{"compound": "Na4Sr3Li8P2N4", "space_group": "I41/amd", "method": "ML-r2SCAN + spin-orbit coupling", "k-linear spin-splitting coefficient of the valence band [eV Å]": 0.0000}
{"compound": "AgMnTeO4", "space_group": "Imma", "method": "ML-r2SCAN + spin-orbit coupling", "spin splitting Δ_CB [meV]": 0.0}
{"compound": "Ac2TeP2O", "space_group": "C2/m", "method": "ML-r2SCAN shifted to the HSE06 gap", "refractive index n in the crystallographic c direction at λ = 589 nm": 3.21}
{"compound": "CaSc2S4", "space_group": "Pnma", "method": "ML-r2SCAN", "binding energy E_pol of a hole polaron [meV]": 70}
{"compound": "Y2AgGe3", "space_group": "P4mm", "method": "ML-r2SCAN", "resistivity scaling figure of merit ρλ for the best axis [×10⁻¹⁶ Ω m²]": 16.0}
{"compound": "R-3c aluminum fluoride (01-12) grown on Pnma dicalcium germanide (001), fit 2", "method": "ML-r2SCAN+rVV10", "shortest interfacial contact distance [angstrom]": 2.24}
{"compound": "MgP2O6", "space_group": "C2221", "method": "ML-r2SCAN", "energy separation to the next conduction band [eV]": 1.44}
{"compound": "LaIrVO", "space_group": "P4/nmm", "method": "ML-r2SCAN", "universal elastic anisotropy (A_U)": 0.82}